These calculated values have been blurred a little, so none is exact.

Turning to Zn migration by the interstitial mechanism in GaP (F-43m, zinc-blende, charge +2), the approximate r²SCAN E_mig for 3D diffusion amounts to 0.45 eV.
In the approximate HSE description of Be-vacancy-assisted migration of Be-site Ca in wurtzite BeO (doubly negative), the 2D migration barrier in the (0 0 1) plane is about 2.1 eV.
The E_mig for 3D diffusion obtained with approximate r²SCAN for Cl migration by the interstitial mechanism in ZnS (F-43m, zinc-blende, charge +1) is about 0.9 eV.
If approximate r²SCAN is used for Ru migration by the interstitial mechanism in InGaAs2 (P-4m2, ordered zinc-blende, charge +1, unpaired electrons: 1) (remark: The search reached its limit of time before it had tried every likely hop, so a lower path is likelier than usual), the resulting 2D migration barrier in the (0 0 1) plane is 0.9 eV.
The approximate r²SCAN E_mig for 3D diffusion for migration of the B interstitial in InP (triply positive) (remark: The lowest form's or the saddle's largest moves, in the smaller cell and then in HSE06, add up to over 0.8 Å, so HSE06's value is less sure) is 0.95 eV.
In the case of migration of the S interstitial in ZnO (doubly positive), the 2D migration barrier in the (0 0 1) plane from approximate r²SCAN is about 1.21 eV.
Approximate r²SCAN predicts the E_mig for 3D diffusion for Si-vacancy-assisted migration of Si-site Bi in 3C-SiC (singly negative, unpaired electrons: 2) (remark: The final single points moved r2SCAN's barrier by +0.19 eV, so it depends on the k-points, or on which electronic state a run finds; At the lowest form or the saddle a carrier is only weakly bound, and spreads over much of the supercell; In HSE06 the form with 0 unpaired electrons is 0.09 eV lower, and its own barrier is 4.93 eV) to be 3.91 eV.
For migration of the Cu interstitial in rutile SnO2 (doubly positive, unpaired electrons: 1), approximate HSE gives the ΔEm ([0 0 1] direction) as about 0.2 eV.
Note on migration of the Cu interstitial in tetragonal TiSrO3 (doubly positive, unpaired electrons: 1): E_mig for 3D diffusion with approximate r²SCAN is 2.1 eV.
Next is F migration by the interstitial mechanism in GeO2 (P42/mnm, rutile, charge -1), where approximate r²SCAN puts the ΔEm ([0 0 1] direction) at 0.18 eV.
The predicted E_mig for 3D diffusion for Ga-vacancy-assisted migration of Ga-site B in GaP (triply negative) (remark: The lowest form's or the saddle's largest moves, in the smaller cell and then in HSE06, add up to over 0.8 Å, so HSE06's value is less sure), using approximate HSE, is 2.96 eV.
